Surrogate-model predictions

{"compound": "cubic PtIn2(111)/hexagonal TaS2(0001) interface", "method": "estimated r2SCAN+rVV10", "interface separation energy [J m⁻²]": 1}
{"compound": "Ag(111)–X2 oxyorthosilicate-structured Y2SiO5(−111) interface", "method": "estimated r2SCAN+rVV10", "remark": "this method failed a lab check: a work of adhesion's change between two substrates", "work of interfacial separation per unit area [J m⁻²]": 0.8}
{"compound": "orthorhombic Sr3Sn2O7(100)/cubic Cu3TaSe4(100) interface", "method": "estimated r2SCAN+rVV10", "interface separation energy [J m⁻²]": 0.9}
{"compound": "Fddd SrN6(011) on Pn-3m Cu2O(110)", "method": "estimated r2SCAN+rVV10", "interface separation energy [J m⁻²]": 0.9}
{"compound": "cubic Na(110)/hexagonal Zr2InN(0001) interface", "method": "estimated r2SCAN+rVV10", "interface separation energy [J m⁻²]": 1.2}
{"compound": "hexagonal Lu(0001)/cubic Rb2TeCl6(111) interface", "method": "estimated r2SCAN+rVV10", "remark": "this method failed a lab check: work of separation", "interface separation energy [J m⁻²]": 3}
{"compound": "Pnma Co2Si(001) on P6/mmm BaAg5(0001)", "method": "estimated r2SCAN+rVV10", "interface separation energy [J m⁻²]": 2.2}
{"compound": "orthorhombic MoGe2(001)/cubic ScAuSn(110) interface", "method": "estimated r2SCAN+rVV10", "remark": "this method failed a lab check: work of separation", "interface separation energy [J m⁻²]": 2.7}
{"compound": "orthorhombic Cr3C2(100)/orthorhombic LaYO3(100) interface", "method": "estimated r2SCAN+rVV10", "remark": "this method failed a lab check: work of separation", "interface separation energy [J m⁻²]": 2.1}
{"compound": "orthorhombic Rb2Se3(010)/cubic CaO(100) interface", "method": "estimated r2SCAN+rVV10", "interface separation energy [J m⁻²]": 0.4}
{"compound": "P213 PdGa(100) on P63/mmc SrIn2P2(0001)", "method": "estimated r2SCAN+rVV10", "remark": "this method failed a lab check: work of separation", "interface separation energy [J m⁻²]": 2}
{"compound": "tetragonal Pt2Si(100)/tetragonal Fe2B(101) interface", "method": "estimated r2SCAN+rVV10", "interface separation energy [J m⁻²]": 3.6}
{"compound": "Fd-3m LuIr2(111) on Im-3m Li(110)", "method": "estimated r2SCAN+rVV10", "interface separation energy [J m⁻²]": 2.8}
{"compound": "Re(0001)–B-terminated aluminium diboride-structured MgB2(10−14) interface", "method": "estimated r2SCAN+rVV10", "remark": "this method has passed no lab check, and failed one on pairs that react", "work of interfacial separation per unit area [J m⁻²]": 3.4}
{"compound": "tetragonal In(101)/cubic YPt3(111) interface", "method": "estimated r2SCAN+rVV10", "interface separation energy [J m⁻²]": 2.5}
{"compound": "CoAl(110)–TiO2-terminated cubic perovskite-structured SrTiO3(001) interface", "method": "estimated r2SCAN+rVV10", "remark": "this method failed a lab check: a work of adhesion's change between two substrates", "work of interfacial separation per unit area [J m⁻²]": 1.5}
{"compound": "cubic Pd(111)/cubic Li3NbO4(110) interface", "method": "estimated r2SCAN+rVV10", "remark": "this method failed a lab check: work of separation", "interface separation energy [J m⁻²]": 1}
{"compound": "cubic Co2MnAl(100)/tetragonal VNi3(101) interface", "method": "estimated r2SCAN+rVV10", "interface separation energy [J m⁻²]": 4.9}
{"compound": "hexagonal Zr(0001)/cubic ZnGa2O4(111) interface", "method": "estimated r2SCAN+rVV10", "remark": "this method failed a lab check: work of separation", "interface separation energy [J m⁻²]": 4}
{"compound": "cubic Ag(110)/tetragonal ZnSnSb2(110) interface", "method": "estimated r2SCAN+rVV10", "remark": "this method failed a lab check: work of separation", "interface separation energy [J m⁻²]": 1.3}
{"compound": "Fm-3m Co2MnGe(110) on Fm-3m Ir(110)", "method": "estimated r2SCAN+rVV10", "interface separation energy [J m⁻²]": 5.1}
{"compound": "Cu3Au(111) on ScN(001) (rock salt structure)", "method": "estimated r2SCAN+rVV10", "remark": "this method failed its lab check", "work of interfacial separation per unit area [J m⁻²]": 1.5}
{"compound": "cubic LaMg3(110)/tetragonal Nb3B2(110) interface", "method": "estimated r2SCAN+rVV10", "interface separation energy [J m⁻²]": 3.3}
{"compound": "hexagonal AlTi4N3(0001)/orthorhombic InGaN2(100) [wurtzite (11-20)] interface", "method": "estimated r2SCAN+rVV10", "remark": "this method failed a lab check: work of separation", "interface separation energy [J m⁻²]": 3.9}
{"compound": "Fd-3m YPt2(111) on I-4 InPS4(100)", "method": "estimated r2SCAN+rVV10", "remark": "this method failed a lab check: work of separation", "interface separation energy [J m⁻²]": 2.6}
{"compound": "tetragonal NbP(101)/hexagonal Ho(0001) interface", "method": "estimated r2SCAN+rVV10", "interface separation energy [J m⁻²]": 4}
{"compound": "P6/mmm TaB2(10-12) on P63/mmc AuSn(0001)", "method": "estimated r2SCAN+rVV10", "interface separation energy [J m⁻²]": 2.9}
{"compound": "tetragonal NbAs(001)/cubic Ir2P(111) interface", "method": "estimated r2SCAN+rVV10", "interface separation energy [J m⁻²]": 4.8}
{"compound": "hexagonal NbN(10-12)/monoclinic Ba2ZnO3(001) interface", "method": "estimated r2SCAN+rVV10", "remark": "this method failed a lab check: work of separation", "interface separation energy [J m⁻²]": 2.4}
{"compound": "I4/mcm Ta2Si(101) on I4/mmm Ca2ZnN2(110)", "method": "estimated r2SCAN+rVV10", "remark": "this method failed a lab check: work of separation", "interface separation energy [J m⁻²]": 2.7}
{"compound": "tetragonal CuAlTe2(110)/rhombohedral CsGeI3(11-20) interface", "method": "estimated r2SCAN+rVV10", "interface separation energy [J m⁻²]": 0.3}
{"compound": "cubic Cu(100)/cubic Cs2PbCl6(111) interface", "method": "estimated r2SCAN+rVV10", "remark": "this method failed a lab check: work of separation", "interface separation energy [J m⁻²]": 1.5}